an Al₀.₉₃₇₅Ga₀.₀₆₂₅As₀.₃₁₂₅Sb₀.₆₈₇₅/AlSb₀.₉₃₇₅As₀.₀₆₂₅ heterostructure, (110) orientation, at the in-plane lattice constant of GaSb was studied in ML-HSE06 with spin–orbit coupling, where its estimated first layer's gap equals 1.41 eV.

Within ML-HSE06 with spin–orbit coupling, an indium arsenide/In₀.₃₁₂₅Al₀.₆₈₇₅As₀.₁₈₇₅Sb₀.₈₁₂₅ heterostructure, (001) orientation, at the in-plane lattice constant of In₀.₆₂₅Al₀.₃₇₅As is found to have an estimated first layer's gap of 0.322 eV.

a Mg₀.₇₅Hg₀.₂₅S/Ga₀.₄₃₇₅Al₀.₅₆₂₅As heterostructure, (001) orientation, at the in-plane lattice constant of Si₀.₁₈₇₅Ge₀.₈₁₂₅ was studied in ML-HSE06 with spin–orbit coupling, where its estimated first layer's gap equals 2.81 eV.

Within ML-HSE06 with spin–orbit coupling, a Ga₀.₅₆₂₅In₀.₄₃₇₅P/Al₀.₄₃₇₅Ga₀.₅₆₂₅As₀.₉₃₇₅Sb₀.₀₆₂₅ heterostructure, (001) orientation, at the in-plane lattice constant of In₀.₃₇₅Al₀.₆₂₅As is found to have an estimated first layer's gap of 1.50 eV.

Within ML-HSE06 with spin–orbit coupling, a Ge₀.₁₅₆₂₅Si₀.₈₄₃₇₅/Al₀.₀₆₂₅Ga₀.₉₃₇₅P₀.₆₈₇₅Sb₀.₃₁₂₅ heterostructure, (110) orientation, at the in-plane lattice constant of Si₀.₉₀₆₂₅Sn₀.₀₉₃₇₅ is found to have an estimated first layer's gap of 1.00 eV.

Within ML-HSE06 with spin–orbit coupling, In0.125Ga0.875As0.125Sb0.875/Al0.0625Ga0.9375Sb on In0.4375Ga0.5625Sb(001) is found to have an estimated first layer's gap of 0.178 eV.

GaAs/GaAs on Zn0.875Cd0.125Se(001) was studied in ML-HSE06 with spin–orbit coupling, where its estimated first layer's gap equals 1.17 eV.

an indium phosphide/GaSb₀.₉₃₇₅As₀.₀₆₂₅ heterostructure, (110) orientation, at the in-plane lattice constant of InP was studied in ML-HSE06 with spin–orbit coupling, where its estimated first layer's gap equals 1.38 eV.

Si0.625Ge0.375/Si0.71875Ge0.28125 on Si(001) was studied in ML-HSE06 with spin–orbit coupling, where its estimated first layer's gap equals 0.85 eV.

a Mg₀.₄₃₇₅Zn₀.₅₆₂₅Te/Zn₀.₅Hg₀.₅Te heterostructure, (110) orientation, at the in-plane lattice constant of In₀.₇₅Ga₀.₂₅P was studied in ML-HSE06 with spin–orbit coupling, where its estimated first layer's gap equals 1.41 eV.

a Ga₀.₉₃₇₅Al₀.₀₆₂₅N/zinc oxide heterostructure, (0001) orientation, at the in-plane lattice constant of ZnO was studied in ML-HSE06 with spin–orbit coupling, where its estimated first layer's gap equals 3.06 eV.

Si/Si0.0625Ge0.9375 on GaAs(001) was studied in ML-HSE06 with spin–orbit coupling, where its estimated first layer's gap equals 0.68 eV.

an In₀.₇₅Ga₀.₂₅As₀.₃₇₅P₀.₆₂₅/Zn₀.₆₂₅Hg₀.₃₇₅Se heterostructure, (001) orientation, at the in-plane lattice constant of Hg₀.₃₇₅Zn₀.₆₂₅Se was studied in ML-HSE06 with spin–orbit coupling, where its estimated first layer's gap equals 1.12 eV.

a Ga₀.₈₁₂₅In₀.₁₈₇₅As/Mg₀.₇₅Hg₀.₂₅S heterostructure, (001) orientation, at the in-plane lattice constant of In₀.₁₈₇₅Al₀.₈₁₂₅P was studied in ML-HSE06 with spin–orbit coupling, where its estimated first layer's gap equals 1.10 eV.

a Cd₀.₁₈₇₅Zn₀.₈₁₂₅Se/gallium arsenide heterostructure, (001) orientation, at the in-plane lattice constant of ZnTe was studied in ML-HSE06 with spin–orbit coupling, where its estimated first layer's gap equals 1.51 eV.

an indium arsenide/Ga₀.₇₅In₀.₂₅Sb heterostructure, (001) orientation, at the in-plane lattice constant of InP was studied in ML-HSE06 with spin–orbit coupling, where its estimated first layer's gap equals 0.324 eV.

a Ga₀.₀₆₂₅In₀.₉₃₇₅As/In₀.₅₆₂₅Al₀.₄₃₇₅As₀.₅₆₂₅Sb₀.₄₃₇₅ heterostructure, (001) orientation, at the in-plane lattice constant of In₀.₂₅Al₀.₇₅As was studied in ML-HSE06 with spin–orbit coupling, where its estimated first layer's gap equals 0.339 eV.

Within ML-HSE06 with spin–orbit coupling, a zinc oxide/Ga₀.₈₇₅Al₀.₁₂₅N heterostructure, (0001) orientation, at the in-plane lattice constant of AlN is found to have an estimated first layer's gap of 2.37 eV.

Within ML-HSE06 with spin–orbit coupling, a Ga₀.₆₂₅In₀.₃₇₅As/In₀.₀₆₂₅Al₀.₅Ga₀.₄₃₇₅As₀.₈₁₂₅P₀.₁₈₇₅ heterostructure, (001) orientation, at the in-plane lattice constant of GaAs is found to have an estimated first layer's gap of 0.82 eV.

a Cd₀.₂₅Mg₀.₇₅Se₀.₇₅Te₀.₂₅/In₀.₃₁₂₅Al₀.₆₂₅Ga₀.₀₆₂₅As₀.₃₇₅Sb₀.₆₂₅ heterostructure, (001) orientation, at the in-plane lattice constant of InAs was studied in ML-HSE06 with spin–orbit coupling, where its estimated first layer's gap equals 2.41 eV.

Within ML-HSE06 with spin–orbit coupling, a Ga₀.₈₁₂₅In₀.₁₈₇₅N/gallium nitride heterostructure, (0001) orientation, at the in-plane lattice constant of AlN is found to have an estimated first layer's gap of 2.36 eV.

an In₀.₇₅Al₀.₀₆₂₅Ga₀.₁₈₇₅P/Ga₀.₃₁₂₅In₀.₆₈₇₅As heterostructure, (001) orientation, at the in-plane lattice constant of GaAs was studied in ML-HSE06 with spin–orbit coupling, where its estimated first layer's gap equals 1.71 eV.

Within ML-HSE06 with spin–orbit coupling, a germanium/Ga₀.₉₃₇₅Al₀.₀₆₂₅As heterostructure, (110) orientation, at the in-plane lattice constant of In₀.₃Ga₀.₇As is found to have an estimated first layer's gap of 0.331 eV.

Within ML-HSE06 with spin–orbit coupling, a Zn₀.₅₆₂₅Cd₀.₄₃₇₅S₀.₆₂₅Te₀.₃₇₅/Mg₀.₄₃₇₅Hg₀.₅₆₂₅S heterostructure, (001) orientation, at the in-plane lattice constant of GaAs is found to have an estimated first layer's gap of 1.55 eV.